Surrogate-model predictions

Task: estimate the ML-r2SCAN+rVV10 result for tetragonal AlGaAs2(100) [zincblende (110)]/monoclinic ZnWO4(110).
Answer: work of separation 1.05 J m⁻²

Task: estimate the ML-r2SCAN+rVV10 result for orthorhombic Cu2SnTe3(101)/cubic TiRu(111).
Answer: work of separation 3.05 J m⁻²

Task: estimate the ML-r2SCAN+rVV10 result for P21/c Pd7Se2(001) on P21/m HfSe3(10-1) (remark: this method failed a lab check: work of separation).
Answer: work of separation 1.12 J m⁻²

Q: What does ML-r2SCAN+rVV10 give for fcc Cu(100)/orthorhombic CrB(010)?
A: The work of separation is 3.55 J m⁻².